Calculated results with some random noise added

According to approximate HSE06, Au interstitial migration in wurtzite aluminum nitride (singly positive) has a migration energy in the (0 0 1) plane of 1 eV.
At the approximate r2SCAN level, diffusion of S-site Cl via S vacancies in zinc-blende ZnS (triply positive) (remark: The guest and the vacancy have formal charges of one sign, so they may repel, and be kept together only by the definition) shows a migration barrier for 3D diffusion of 1.38 eV.
At the approximate HSE06 level, diffusion of O-site Cl via O vacancies in θ-aluminum oxide (triply positive) shows an E_m along [0 1 0] of 2.04 eV.
At the approximate r2SCAN level, P interstitial migration in wurtzite gallium(III) nitride (triply positive) shows a migration energy in the (0 0 1) plane of 0.77 eV.
According to approximate r2SCAN, Mo migration by the interstitial mechanism in GeO2 (space group P42/mnm) (rutile, charge +5, unpaired electrons: 1) (remark: r2SCAN's barrier changed by +0.49 eV from the smaller supercell to the larger, so it may not be converged in the cell's size) has an E_m along [0 1 0] of 2.54 eV.
According to approximate r2SCAN, Mg interstitial migration in ordered zinc-blende SiGe (doubly positive) has a migration barrier for 3D diffusion of 0.74 eV.
At the approximate HSE06 level, diffusion of O-site Cl via O vacancies in β-gallium(III) oxide (triply positive) (remark: The guest and the vacancy have formal charges of one sign, so they may repel, and be kept together only by the definition) shows an E_m along [0 1 0] of 2.14 eV.
According to approximate r2SCAN, N migration by the interstitial mechanism in Y3Al5O12 (space group Ia-3d) (garnet, charge -1) has an E_m along [1 1 -1] of 0.75 eV.
At the approximate r2SCAN level, Ta interstitial migration in rhombohedral LAO (doubly positive, unpaired electrons: 1) shows a migration barrier for 3D diffusion of 1.37 eV.
According to approximate HSE06, Mn interstitial migration in 3C-silicon carbide (singly positive) (remark: At the highest saddle the closed shell isn't the lowest electronic state; If the spin changes on the way, to 4 unpaired electrons, the barrier in r2SCAN could be as low as 2.45 eV; If the spin changes on the way, to 4 unpaired electrons, the barrier in HSE06 could be as low as 2.24 eV; If the spin changes on the way, to 2 unpaired electrons, the barrier in r2SCAN in the smaller cell could be as low as 3.25 eV) has a migration barrier for 3D diffusion of 3.84 eV.
At the approximate r2SCAN level, Sn migration by the vacancy mechanism in TiC (space group Fm-3m) (rock-salt, on Ti's site, paired with a vacancy of Ti) (remark: The search reached its limit of time before it had tried every likely hop, so a lower path is likelier than usual; In r2SCAN the search met a form with two or more host atoms on other elements' sites, 4.6 eV under the path's top; The C atoms round a vacancy of Ti can bond to each other in many ways, of which a search meets only some) shows a migration barrier for 3D diffusion of 5.92 eV.